Compound; Theory; Interface energy [J/m2]
Cu₂As/diamond (001); ML-DFT-r2SCAN; 3.93